| crystal | symmetry | method | HSE06 adsorption energy of CO [eV] |
|---|---|---|---|
| AgZn3Al3(110) surface | F-43m, no. 216 | an ML model of the study of adsorption in HSE06 (starting from r2SCAN's structures) | -0.43 |